At the ML-r²SCAN+U level, triclinic cobalt metasilicate (CoSiO3) (P-1, #2) shows a m_h* of 15 m₀.
At the ML-r2SCAN meta-GGA level, monoclinic Y2Zr3Rh4(10-2) surface (P21/c, #14) shows a WF of 3.4 eV.
At the ML-r²SCAN+U level, orthorhombic NiInGaO4 (Imma, #74) shows a predicted band gap of 1.7 eV.
According to ML-r2SCAN meta-GGA, Y2Au2Zn15 (R-3m) has a direction-averaged coefficient of linear thermal expansion (CLTE) at 300 K of 18 ppm/K.
At the ML-HSE06 hybrid DFT level, monoclinic La12Bi3SbO28 (C2/m, #12) shows a predicted band gap of 3.0 eV.
At the ML-r2SCAN meta-GGA level, monoclinic BiSn7 (Cm, #8) shows a bulk resistivity at room temperature of 26 μΩ·cm.
At the ML-r²SCAN+rVV10 level, tetragonal P5SbO15 (P4/n, #85) shows a bulk modulus B_0 of 61 GPa.
According to an ML model of a dielectric-dependent hybrid with spin–orbit coupling, the β-(InxGa1−x)2O3 (x = 0.25)/β-AlGaO3 interface on β-Al0.25Ga1.75O3(010) (remark: this method failed a lab check) has a valence band offset E_v(β-In0.5Ga1.5O3) − E_v(β-AlGaO3) of 0.1 eV.
According to ML-r2SCAN meta-GGA, monoclinic V3Ge (C2/m, #12) has a modulus of elasticity in shear of 81 GPa.
At the ML-r2SCAN meta-GGA level, orthorhombic V7W7Se24(001) surface (Pmm2, #25) shows a specific surface energy of 0.2 J/m².
At the ML-r²SCAN with HSE06 band edges level, As on Se's site in FeSbSe (P21/c) (in the growth that favours it most) (remark: further charges may be stable) shows a formation energy (E_F = E_g/2) of 0.3 eV.
At the ML-r²SCAN+U+rVV10 level, Fe(HTeO4)(TeO4) (P1) shows a predicted band gap of 1.9 eV.
According to ML-r2SCAN meta-GGA, orthorhombic SrY2Mg9 (Cmmm, #65) has a plasma frequency of 3.6 eV.
At the ML-r2SCAN meta-GGA level, the (01-12) surface of GaInO3 (R32) (from the bulk band edges) shows an IP of 6.7 eV.
According to ML-r2SCAN meta-GGA, tetragonal Ti5Nb5In8 (P4222, #93) has a plasma frequency of 1.9 eV.
At the ML-HSE06 hybrid DFT level, O-site Cl in tetragonal germanium dioxide (GeO2) (P42/mnm, #136) (remark: further charges may be stable) shows a (+1/0) thermodynamic transition level above the valence band edge of 3.8 eV.